ML estimates for real and hypothetical materials:

We ran ML-DFT-r2SCAN on NbAl (No. 65) and found that its room-temperature resistivity is 12.6 micro-ohm cm.
We ran ML-DFT-r2SCAN on MnCuGe (No. 216) and found that its room-temperature resistivity is 14.6 micro-ohm cm.
We ran ML-DFT-PBEsol on Y2Nb12C3 (No. 12) and found that its room-temperature resistivity is 97 micro-ohm cm.
When Cs2KGa3Ag8Te4 (No. 194) is calculated with ML-DFT-r2SCAN, the room-temperature resistivity is 57 micro-ohm cm.
We ran ML-DFT-r2SCAN on ScCo2Si2 (No. 129) and found that its room-temperature resistivity is 46.4 micro-ohm cm.
We ran ML-DFT-r2SCAN on MoAl3 (No. 139) and found that its room-temperature resistivity is 20.4 micro-ohm cm.
We ran ML-DFT-r2SCAN on PuTa2Mn3Ni6Ru3 (No. 164) and found that its room-temperature resistivity is 76 micro-ohm cm.
We ran ML-DFT-r2SCAN on Zr2NbC (No. 12) and found that its room-temperature resistivity is 60 micro-ohm cm.
When Hf2TaC (No. 11) is calculated with ML-DFT-r2SCAN, the room-temperature resistivity is 39.4 micro-ohm cm.
When Tm3Ru (No. 62) is calculated with ML-DFT-PBEsol, the room-temperature resistivity is 112 micro-ohm cm.
We ran ML-DFT-r2SCAN on TaRh3 (P63/mmc) and found that its room-temperature resistivity is 14.5 micro-ohm cm.
When SnTaSe4 (No. 12) is calculated with ML-DFT-PBEsol, the room-temperature resistivity is 78 micro-ohm cm.
When TaB4 (Pnnm) is calculated with ML-DFT-r2SCAN, the room-temperature resistivity is 19.6 micro-ohm cm.
We ran ML-DFT-r2SCAN on TaB7 (No. 229) and found that its room-temperature resistivity is 16.1 micro-ohm cm.
We ran ML-DFT-r2SCAN on Y8SiSb4C (No. 11) and found that its room-temperature resistivity is 131 micro-ohm cm.
We ran ML-DFT-r2SCAN on Sc6FeBi2 (P-62m) and found that its room-temperature resistivity is 114 micro-ohm cm.
When Ca4Be5Fe15Si3P (No. 15) is calculated with ML-DFT-r2SCAN, the room-temperature resistivity is 65 micro-ohm cm.
We ran ML-DFT-r2SCAN on Sc2Nb2N3 (No. 156) and found that its room-temperature resistivity is 43.8 micro-ohm cm.
We ran ML-PBEsol + SOC on Sc4RhTe (No. 62) and found that its room-temperature resistivity is 170 micro-ohm cm.
When Ca3Nb12V3O19 (No. 139) is calculated with ML-DFT-r2SCAN, the room-temperature resistivity is 70 micro-ohm cm.
When YNi2Al2 (No. 139) is calculated with ML-DFT-r2SCAN, the room-temperature resistivity is 15.3 micro-ohm cm.
We ran ML-DFT-r2SCAN on Pd3Be2P (No. 123) and found that its room-temperature resistivity is 23.2 micro-ohm cm.
When Ba18Ni3Sb14Pd3Rh (P2/m) is calculated with ML-DFT-r2SCAN, the room-temperature resistivity is 146 micro-ohm cm.
We ran ML-DFT-r2SCAN on Sc6VFeSi3 (No. 10) and found that its room-temperature resistivity is 159 micro-ohm cm.
When Fe6GeBe (No. 123) is calculated with ML-DFT-PBEsol, the room-temperature resistivity is 21.0 micro-ohm cm.
We ran ML-DFT-r2SCAN on Ca3La9Sc2CoRh8 (No. 121) and found that its room-temperature resistivity is 79 micro-ohm cm.
When Hf5Zr5As6 (No. 6) is calculated with ML-DFT-PBEsol, the room-temperature resistivity is 70 micro-ohm cm.
When Ti2AuN (No. 221) is calculated with ML-DFT-r2SCAN, the room-temperature resistivity is 29.9 micro-ohm cm.
We ran ML-PBEsol + SOC on Nb3Sb3Pb10N2 (No. 146) and found that its room-temperature resistivity is 88 micro-ohm cm.
We ran ML-DFT-r2SCAN on Co2NiBe6 (No. 189) and found that its room-temperature resistivity is 14.7 micro-ohm cm.
When orthorhombic MnNiSi is calculated with ML-DFT-PBEsol, the room-temperature resistivity is 33.6 micro-ohm cm.
We ran ML-DFT-r2SCAN on Y3PdSn2 (Pnma) and found that its room-temperature resistivity is 127 micro-ohm cm.